ML-DFT-r2SCAN predicts that hexagonal LaTbW3O12 in P6_3cm has an in-plane electron effective mass m*_ab of 3.8 m_0.

ML-DFT-r2SCAN predicts that GaNiP in I-4m2 has a magnon bandwidth W of 230 meV.

ML-DFT-r2SCAN gives triclinic CaPb16Zr12Ge3O48 in P1 a tensile modulus of 123 GPa.

ML-DFT-r2SCAN gives tetragonal NaBr3O8 in P-4 a predicted ∂E_g/∂(ln V) of 0.76 eV.

ML-r²SCAN+SOC predicts that rhombohedral Ba3Cd2O8 in R-3m has a r²SCAN bandgap including SOC of 1.77 eV.

ML-DFT-r2SCAN gives orthorhombic LaGaBi4 in Cmcm an absorption cross section per particle volume (C_abs/V) for a small sphere immersed in water, 700 to 1350 nm of 3.20 μm²/μm³.

ML-DFT-r2SCAN predicts that tetragonal YAlN2 in P-4m2 has a hydrostatic d coefficient magnitude of 3.24 pC/N.

ML-r²SCAN+U gives monoclinic Sr3CoZrO6 in C2/c a bulk modulus −V(∂P/∂V) of 112 GPa.